# A fitted model's guesses

| formula | symmetry | method | modulus of rigidity (G) [GPa] |
|---|---|---|---|
| Os4Sc14Zr2MgHf3 | No. 36 | ML-r2SCAN | 37.5 |